Estimated by a model fitted to DFT

Pm-3m TbHg(100) covered by Pm-3m ZrRh3(100) by surrogate r2SCAN+rVV10 => work of separation 4.05 J/m²
P63mc CdBr2(0001) [4H polytype] on R-3c NdAlO3(0001) by surrogate r2SCAN+rVV10 => work of separation 0.34 J/m²
P4/nmm CaHBr(001) covered by I4/m Hf5Te4(110) by surrogate r2SCAN+rVV10 (remark: this method failed a lab check: work of separation) => work of separation 0.35 J/m²
Pm-3m CuAu3(111) on R-3m BaTiF6(01-12) by surrogate r2SCAN+rVV10 (remark: this method failed a lab check: work of separation) => work of separation 0.42 J/m²
Pm-3m TmAu(100) covered by P-3m1 Sc2C(01-11) by surrogate r2SCAN+rVV10 => work of separation 2.52 J/m²
P42/mnm RuO2(110) on I4/mmm Ba2HfS4(001) by surrogate r2SCAN+rVV10 (remark: this method failed a lab check: work of separation) => work of separation 1 J/m²
Im-3m Na(110) covered by Cmc2_1 MoP2(010) by surrogate r2SCAN+rVV10 => work of separation 1.37 J/m²
Fd-3m LaRu2(100) covered by Pm-3m YbIn(100) by surrogate r2SCAN+rVV10 => work of separation 3.05 J/m²
C2/c CaAl4O7(11-1) covered by Fm-3m CrN(100) by surrogate r2SCAN+rVV10 => work of separation 1.99 J/m²
P4mm BaTiO3(100) covered by Pm-3m NbO(110) by surrogate r2SCAN+rVV10 (remark: this method failed a lab check: work of separation) => work of separation 1.81 J/m²
Pbcm CaNb2O4(010) covered by P6_3/mmc Ti(0001) by surrogate r2SCAN+rVV10 (remark: this method failed a lab check: work of separation) => work of separation 1.28 J/m²
Fddd SrN6(001) covered by Fm-3m TbAs(100) by surrogate r2SCAN+rVV10 (remark: this method failed a lab check: work of separation) => work of separation 0.58 J/m²